| Compound | Symmetry | Method | Young's modulus E [GPa] |
|---|---|---|---|
| Zn3Mn4O7 | Immm | ML-r2SCAN+U | 170 |